Surrogate-model predictions

| compound | functional | remark | ideal work of separation [J m⁻²] |
|---|---|---|---|
| RbHoSe₂(10-11)/Ca₂SiO₄(100) | surrogate r2SCAN+rVV10 | - | 0.76 |
| HfTe₂(0001)/Tl₂PtCl₆(111) | surrogate r2SCAN+rVV10 | this method failed a lab check: work of separation | 0.29 |
| tetragonal PbTiO₃(100)/ZnCl₂(100) | surrogate r2SCAN+rVV10 | - | 0.79 |
| R-3 ZnTiO3(10-14) on Pm-3m CsAu(110) | surrogate r2SCAN+rVV10 | - | 0.51 |
| Fe(111)/Ti₂C(111) | surrogate r2SCAN+rVV10 | - | 4.38 |
| TaN(10-10) (P-62m)/LaScO₃(100) | surrogate r2SCAN+rVV10 | this method failed a lab check: work of separation | 2.26 |
| WN(10-10)/Bi₄Se₃(0001) | surrogate r2SCAN+rVV10 | - | 0.53 |
| WTe₂(001)/Cd(10-11) | surrogate r2SCAN+rVV10 | - | 0.73 |
| Pm-3m ThRh3(110) on P63/mmc Re(0001) | surrogate r2SCAN+rVV10 | - | 4.65 |
| PdHg(101)/NbAu₂(10-11) | surrogate r2SCAN+rVV10 | - | 2.57 |
| Cu₃Au(100)/Ca₄Sb₂O(001) | surrogate r2SCAN+rVV10 | this method failed a lab check: work of separation | 1.48 |
| NbSe₂(0001)/MnSb(10-10) | surrogate r2SCAN+rVV10 | - | 0.55 |
| WC(10-11)/BaAgP(0001) | surrogate r2SCAN+rVV10 | this method failed a lab check: work of separation | 0.83 |
| R-3m RbLaO2(10-14) on Cmce BaSiN2(010) | surrogate r2SCAN+rVV10 | - | 0.47 |
| Pm-3m TiIr3(111) on P63/mmc Tm(0001) | surrogate r2SCAN+rVV10 | - | 4.39 |
| NdHg(111)/IrO₂(101) | surrogate r2SCAN+rVV10 | - | 4.01 |
| Ba₃As₂O₈(01-12)/MgAl₂O₄(110) | surrogate r2SCAN+rVV10 | - | 1.58 |
| HfC(100)/TiGa₃(001) | surrogate r2SCAN+rVV10 | - | 2.4 |
| Pd₃S(001)/HoHg(110) | surrogate r2SCAN+rVV10 | - | 3.37 |
| Al(111)/KI(100) | surrogate r2SCAN+rVV10 | this method failed a lab check: work of separation | 0.27 |
| P63/mmc ZrNi3(10-11) on Fm-3m VH2(111) | surrogate r2SCAN+rVV10 | - | 3.4 |
| CaF₂(111)/Ar(111) | surrogate r2SCAN+rVV10 | - | 0.17 |
| CoSn₂(110)/NdTe(100) | surrogate r2SCAN+rVV10 | - | 1.35 |
| LiTl(110)/RbTmO₂(10-14) | surrogate r2SCAN+rVV10 | this method failed a lab check: work of separation | 0.8 |
| I4/mmm Pt2Si(100) on P63/mmc VP(10-10) | surrogate r2SCAN+rVV10 | - | 2.67 |
| Gd₃GaO₆(110)/TlCl(100) | surrogate r2SCAN+rVV10 | - | 0.61 |
| Pmn21 Cu2MgSiS4(010) on R-3m BaTiF6(11-20) | surrogate r2SCAN+rVV10 | - | 0.21 |
| Ti₅Se₄(100)/MnF₂(110) | surrogate r2SCAN+rVV10 | this method failed a lab check: work of separation | 0.74 |
| Na(110) bonded to YSi(010) | surrogate r2SCAN+rVV10 | this method has passed no lab check, and failed one on pairs that react | 0.68 |
| Ni₂Si(001)/BeSiN₂(010) | surrogate r2SCAN+rVV10 | this method failed a lab check: work of separation | 2.05 |
| CoSi(110)/Mo₂C(101) | surrogate r2SCAN+rVV10 | - | 3.69 |
| Pm-3m TmMg(110) on Fm-3m Cu(111) | surrogate r2SCAN+rVV10 | - | 2.96 |